Approximate values: calculated results with some random noise added.

If approximate hybrid DFT (HSE06) is used for the Cl_O-N_O complex in monoclinic ZrO2 (P21/c, monoclinic) (remark: the host may rearrange around Cl_O–N_O(+2)), the resulting metastable transition level above valence band (+2/+1) is about 2.52 eV.
The approximate DFT (r2SCAN) data give the metastable transition level above valence band (0/-1) for the N_O-V_In complex in InGaZnO4 (P2/m, monoclinic, an ordered alloy) as about 1.86 eV.
Approximate DFT (r2SCAN) puts the metastable transition level above valence band (0/-1) for the Ca_Hf-Ti_Hf complex in monoclinic HfO2 (remark: the host may rearrange around Ca_Hf–Ti_Hf(0)) at about 0.29 eV.
For the S_O-H_i complex in monoclinic HfO2 (remark: S_O–H_i(+5) may not be converged; a level of S_O–H_i may be missing), the approximate hybrid DFT (HSE06) metastable transition level above valence band (+5/+4) is about 1.93 eV.
Approximate DFT (r2SCAN) puts the metastable transition level above valence band (+2/+1) for the As_Si-P_Si complex in low quartz (SiO2) at about 2.35 eV.
The approximate hybrid DFT (HSE06) number for the metastable transition level above valence band (0/-1) of the Ge_Si-P_Si complex in β-Si3N4 is 3.5 eV.
The approximate hybrid DFT (HSE06) result for the metastable transition level above valence band (+3/+2) of the B_Si-N_O complex in zircon-type HfSiO4 is about 1.78 eV.
Note that the approximate hybrid DFT (HSE06) metastable transition level above valence band (0/-1) for the Hf_In-V_Zn complex in InGaZnO4 (P2/m, monoclinic, an ordered alloy) is about 1.03 eV.
For reference, the approximate DFT (r2SCAN) metastable transition level above valence band (+7/+6) for Lu on Hf's site next to S on O's site in monoclinic HfO2 (P21/c) (remark: Lu_Hf–S_O(+7) may not be converged; a level of Lu_Hf–S_O may be missing) is about 0.79 eV.
What does approximate DFT (r2SCAN) give for the metastable transition level above valence band (+1/0) of a S_O center in monoclinic HfO2? 1.34 eV.
With approximate hybrid DFT (HSE06), the metastable transition level above valence band (+2/+1) for the Ge_Y-H_i complex in cubic Y2O3 (Ia-3, cubic) is 3.86 eV.
The predicted metastable transition level above valence band (+1/0) for the As_Si-P_Si complex in 4H-SiC, using approximate DFT (r2SCAN), is 2.67 eV.
Approximate DFT (r2SCAN) puts the metastable transition level above valence band (-7/-8) for the Al_Hf-Ta_Hf complex in ferroelectric orthorhombic HfO2 (remark: some electrons of Al_Hf–Ta_Hf(-8) may be the host's own; Al_Hf–Ta_Hf(-8) may not be converged) at about 5.0 eV.
